Compound & Symmetry & Theory & Bulk modulus [GPa] \\
\hline
Hf2Si2S5 & #25 & ML-r2SCAN+rVV10 & 43.4 \\
Ti4MnCu & P4/mmm & ML-r2SCAN & 116 \\
Fr3CsZr2I12 & #59 & ML-r2SCAN+rVV10 & 12.2 \\
Li6La4Ga5Cu3Pt2 & Cm & ML-PBEsol & 63 \\